Machine-learning estimates, not calculations

| Formula | System | Functional | Binding energy (positive if they attract) (Cl_C(-1) + Sb_C(+1) + e⁻ → Cl_C–Sb_C(-1)) [eV] |
|---|---|---|---|
| 4H-carborundum | Sb-on-C substitution complexed with a Cl-on-C substitution | ML-estimated HSE | 0.41 |